Estimated by a model fitted to DFT

Formula, Case, Method, Migration barrier [eV]
3C-SiC, "diffusion of interstitial Ru, charge state 0", estimated r²SCAN, 2.66